Surrogate-model predictions

According to ML-predicted HSE06 hybrid DFT, Ga on N's site next to Ti on B's site in h-BN (P63/mmc) (remark: shallow levels aren't counted) has a transition level ε(0/+) measured from the VBM of 2.38 eV.
According to ML-estimated HSE06 hybrid DFT, fluorine incorporated on the oxygen sublattice adjacent to cadmium incorporated on the silicon sublattice (FO–CdSi) in hafnium(IV) silicate (#141) (remark: shallow levels aren't counted) has a transition level ε(0/+) measured from the VBM of 0.85 eV.